Machine-learning estimates, not calculations

- R-3m KSmS2(10-14) on P4/nmm SnO(001): estimated r²SCAN+rVV10 separation work 0.3 J/m^2
- PtSn2(111) with a MgPd(111) overlayer: estimated r²SCAN+rVV10 separation work 2.5 J/m^2
- Pm-3m YPt3(111) on Fm-3m Pd(100): estimated r²SCAN+rVV10 separation work 3.5 J/m^2
- MgCu2(100) with a Ti3AlC2(0001) overlayer: estimated r²SCAN+rVV10 separation work 3.3 J/m^2
- MgMoO4(110) with a CdSiAs2(110) overlayer: estimated r²SCAN+rVV10 separation work 0.4 J/m^2
- SrCaSi(001) with a Cu3Sn(100) overlayer: estimated r²SCAN+rVV10 (remark: this method failed a lab check: work of separation) separation work 1.5 J/m^2
- SrNb4O6(001) with a CoGa(110) overlayer: estimated r²SCAN+rVV10 separation work 1.5 J/m^2
- P63/mmc GaS(0001) on R-3m BaSiF6(11-20): estimated r²SCAN+rVV10 separation work 0.2 J/m^2
- TiH2(101) with a Dy(10-11) overlayer: estimated r²SCAN+rVV10 separation work 2.2 J/m^2
- Cr3Si(100) with an IrO2(100) overlayer: estimated r²SCAN+rVV10 separation work 4.7 J/m^2
- Co2AlSi2(01-11) with a HoS(100) overlayer: estimated r²SCAN+rVV10 separation work 1.8 J/m^2
- NdNbO4(010) with an YIr2(100) overlayer: estimated r²SCAN+rVV10 (remark: this method failed a lab check: work of separation) separation work 1.8 J/m^2
- SrBi2Ta2O9(100) with a HgF2(100) overlayer: estimated r²SCAN+rVV10 separation work 2.2 J/m^2
- CoB(001) with a V(100) overlayer: estimated r²SCAN+rVV10 separation work 5.4 J/m^2
- P63/mmc Mg(0001) on Pm-3m VRh3(110): estimated r²SCAN+rVV10 separation work 3.5 J/m^2
- Ta3B2(100) with a LiGa(110) overlayer: estimated r²SCAN+rVV10 separation work 2.8 J/m^2